Machine-learning estimates, not calculations

* C-type yttrium oxide, complex formed by N substituting for O and Ga substituting for Y (N_O–Ga_Y): surrogate HSE (remark: shallow levels aren't counted) (2+/3+) CTL below the CBM 3.91 eV
* α-Al2O3 (R-3c), Li on Al's site next to Se on O's site: ML-estimated HSE (remark: shallow levels aren't counted) (3+/4+) CTL below the CBM 7.41 eV
* alpha-quartz silica, complex formed by N in an interstitial position and H in an interstitial position (N_i–H_i): ML-estimated HSE (remark: shallow levels aren't counted) (0/+) CTL below the CBM 6.27 eV
* HZO (Pc, #7), complex formed by F in an interstitial position and F substituting for O (F_i–F_O), ordered alloy: ML-predicted HSE (remark: shallow levels aren't counted) (2-/0) CTL below the CBM 0.33 eV